Values estimated by a neural network (not calculations)

At the ML-r2SCAN+rVV10 level, InGeTe3 (R-3, no. 148) (remark: without LO-TO splitting) shows a highest optical phonon frequency at Γ of 283 1/cm.
According to ML-DFT (r2SCAN), Ag4Cu2F9 (C2/c, no. 15) (remark: without LO-TO splitting) has a highest optical phonon frequency at Γ of 478 1/cm.
According to ML-r2SCAN+rVV10, CuPO4 (Imma, no. 74) (remark: without LO-TO splitting) has a highest optical phonon frequency at Γ of 1115 1/cm.
According to ML-DFT (r2SCAN), Sr(AsF6)F (Fddd) (remark: without LO-TO splitting) has a highest optical phonon frequency at Γ of 727 1/cm.
At the ML-r2SCAN0 level, Hf7SiO16 (P1, no. 1) (remark: without LO-TO splitting) shows a highest optical phonon frequency at Γ of 894 1/cm.
At the ML-r2SCAN+rVV10 level, GdAgSe2 (I4_1md, no. 109) (remark: without LO-TO splitting) shows a highest optical phonon frequency at Γ of 182 1/cm.
At the ML-DFT (r2SCAN) level, La2B4O9 (I4/mmm) (remark: without LO-TO splitting) shows a highest optical phonon frequency at Γ of 1309 1/cm.
At the ML-DFT (r2SCAN) level, Sr6CaZr(BO3)6 (R-3, no. 148) (remark: without LO-TO splitting) shows a highest optical phonon frequency at Γ of 1337 1/cm.
At the ML-DFT (r2SCAN) level, Cu2InRuO6 (P-1, no. 2) (remark: without LO-TO splitting) shows a highest optical phonon frequency at Γ of 710 1/cm.
At the ML-r2SCAN+U level, Bi2MnO4(AsO4) (R-3m, no. 166) (remark: without LO-TO splitting) shows a highest optical phonon frequency at Γ of 814 1/cm.
According to ML-r2SCANh, CuAlTeS (I2_12_12_1, no. 24) (remark: without LO-TO splitting) has a highest optical phonon frequency at Γ of 404 1/cm.
According to ML-DFT (r2SCAN), WC (R3m) (remark: without LO-TO splitting) has a highest optical phonon frequency at Γ of 694 1/cm.
At the ML-r2SCAN+rVV10 level, AuI (P42/ncm) (remark: without LO-TO splitting) shows a highest optical phonon frequency at Γ of 197 1/cm.
According to ML-r2SCAN+U, Ba3Fe3AsSi2O14 (R3m, no. 160) (remark: without LO-TO splitting) has a highest optical phonon frequency at Γ of 1010 1/cm.
At the ML-r2SCAN+rVV10 level, RbTl2NbO4 (Pmn2_1, no. 31) (remark: without LO-TO splitting) shows a highest optical phonon frequency at Γ of 843 1/cm.
According to ML-r2SCAN+rVV10, CdIn2Te2 (P2_1/m, no. 11) (remark: without LO-TO splitting) has a highest optical phonon frequency at Γ of 144 1/cm.